melt-quenched amorphous Si$_{0.66}$Al$_{0.2}$Sc$_{0.14}$O$_{1.7}$N$_{0.09}$ / an ML model of a learned potential / density: 2.52 g cm⁻³
melt-quenched amorphous Al$_2$O$_3$–Sc$_2$O$_3$–SiO$_2$–Ta$_2$O$_5$ (43.2 mol% Al$_2$O$_3$, 29.7 mol% Sc$_2$O$_3$, 19.8 mol% SiO$_2$, 7.2 mol% Ta$_2$O$_5$) / an ML model of a learned potential / density: 3.70 g cm⁻³
melt-quenched amorphous Al$_2$O$_3$–MgO–Ta$_2$O$_5$–SiO$_2$ (36.2 mol% Al$_2$O$_3$, 47.8 mol% MgO, 8.7 mol% Ta$_2$O$_5$, 7.2 mol% SiO$_2$) / an ML model of a learned potential / density: 3.81 g cm⁻³
melt-quenched amorphous Ge$_{26}$As$_{12}$Te$_{34}$Se$_{28}$ (at.%) / an ML model of a learned potential / density: 4.77 g cm⁻³